C29H32N4O4 (space group I-4); ML-r2SCAN+rVV10 shifted to the HSE06 gap; efficiency of an ideal solar cell 0.5 μm thick by direct absorption 0.1 %
Cu2Mg4MnSe3Te5Th (space group P2/m); ML-r2SCAN shifted to the HSE06 gap; efficiency of an ideal solar cell 0.5 μm thick by direct absorption 20.9 %
PbCrReO6 (space group P312); ML-r2SCAN+U shifted to the HSE06 gap; efficiency of an ideal solar cell 0.5 μm thick by direct absorption 20.7 %
B2F5O2Sb (space group P1); ML-r2SCAN+rVV10 shifted to the HSE06 gap; efficiency of an ideal solar cell 0.5 μm thick by direct absorption 0.0 %
As3Ca4FO12Sr (space group P63); ML-r2SCAN shifted to the HSE06 gap; efficiency of an ideal solar cell 0.5 μm thick by direct absorption 0.1 %
AsNiO4Tl (space group R-3); ML-r2SCAN+U shifted to the HSE06 gap; efficiency of an ideal solar cell 0.5 μm thick by direct absorption 0.0 %
Ba4NiO6 (space group R-3c); ML-r2SCAN+U shifted to the HSE06 gap; efficiency of an ideal solar cell 0.5 μm thick by direct absorption 7.4 %
Cs4F22Hf4O3Rb4 (space group P1); ML-r2SCAN+rVV10 shifted to the HSE06 gap; efficiency of an ideal solar cell 0.5 μm thick by direct absorption 0.0 %
In2K5La3Li6Sb8 (space group R-3m); ML-r2SCAN+rVV10 shifted to the HSE06 gap; efficiency of an ideal solar cell 0.5 μm thick by direct absorption 15.9 %
AcCeFN2 (space group P312); ML-r2SCAN+rVV10 shifted to the HSE06 gap; efficiency of an ideal solar cell 0.5 μm thick by direct absorption 10.2 %
KS2 (space group I-42d); ML-r2SCAN+rVV10 shifted to the HSE06 gap; efficiency of an ideal solar cell 0.5 μm thick by direct absorption 2.0 %
K3TlNp2S6 (space group C2/m); ML-r2SCAN+rVV10 shifted to the HSE06 gap; efficiency of an ideal solar cell 0.5 μm thick by direct absorption 25.8 %
S3YYb (space group Cmcm); ML-r2SCAN shifted to the HSE06 gap; efficiency of an ideal solar cell 0.5 μm thick by direct absorption 26.6 %
CaCu2V2O8 (space group P21/c); ML-r2SCAN+U shifted to the HSE06 gap; efficiency of an ideal solar cell 0.5 μm thick by direct absorption 0.6 %
Li4PbRhO6 (space group C2); ML-r2SCAN shifted to the HSE06 gap; efficiency of an ideal solar cell 0.5 μm thick by direct absorption 22.8 %
As4CaMg5 (space group P-3m1); ML-r2SCAN+rVV10 shifted to the HSE06 gap; efficiency of an ideal solar cell 0.5 μm thick by direct absorption 12.6 %
O6PuSrZn (space group P21/c); ML-r2SCAN+U shifted to the HSE06 gap; efficiency of an ideal solar cell 0.5 μm thick by direct absorption 8.1 %
C10H18AuClCuN4O4 (space group C2221); ML-r2SCAN+rVV10 shifted to the HSE06 gap; efficiency of an ideal solar cell 0.5 μm thick by direct absorption 0.0 %
BiCl2LaO2 (space group P4mm); ML-r2SCAN shifted to the HSE06 gap; efficiency of an ideal solar cell 0.5 μm thick by direct absorption 0.1 %
C5Se8Zr (space group F-43m); ML-r2SCAN shifted to the HSE06 gap; efficiency of an ideal solar cell 0.5 μm thick by direct absorption 17.3 %
Cs2I4Se (space group I4/mmm); ML-r2SCAN+rVV10 shifted to the HSE06 gap; efficiency of an ideal solar cell 0.5 μm thick by direct absorption 4.9 %
Cu2SiGeO6 (space group P1); ML-r2SCAN shifted to the HSE06 gap; efficiency of an ideal solar cell 0.5 μm thick by direct absorption 0.2 %
Ag47InS24 (space group Amm2); ML-r2SCAN shifted to the HSE06 gap; efficiency of an ideal solar cell 0.5 μm thick by direct absorption 26.2 %
ordered Sr0.5Ca0.5MnO3 (space group Pmn21); ML-r2SCAN shifted to the HSE06 gap; efficiency of an ideal solar cell 0.5 μm thick by direct absorption 12.7 %
MnNaRbSe2 (space group I-4m2); ML-r2SCAN+rVV10 shifted to the HSE06 gap; efficiency of an ideal solar cell 0.5 μm thick by direct absorption 2.3 %
AsKO5P (space group Pna21); ML-r2SCAN+U shifted to the HSE06 gap; efficiency of an ideal solar cell 0.5 μm thick by direct absorption 0.0 %
Bi3NpTe8Tl3 (space group R-3m); ML-r2SCAN+rVV10 shifted to the HSE06 gap; efficiency of an ideal solar cell 0.5 μm thick by direct absorption 18.8 %
ClSbZn2 (space group I-42d); ML-r2SCAN shifted to the HSE06 gap; efficiency of an ideal solar cell 0.5 μm thick by direct absorption 21.4 %
Co5MgO28P8 (space group P-1); ML-r2SCAN+U shifted to the HSE06 gap; efficiency of an ideal solar cell 0.5 μm thick by direct absorption 20.9 %
K5O6Rb7 (space group Pnnm); ML-r2SCAN+rVV10 shifted to the HSE06 gap; efficiency of an ideal solar cell 0.5 μm thick by direct absorption 7.9 %
Ca3Ti2BeTeO10 (space group Pmc21); ML-r2SCAN shifted to the HSE06 gap; efficiency of an ideal solar cell 0.5 μm thick by direct absorption 0.8 %
FeHHfO4 (space group R-3); ML-r2SCAN shifted to the HSE06 gap; efficiency of an ideal solar cell 0.5 μm thick by direct absorption 0.6 %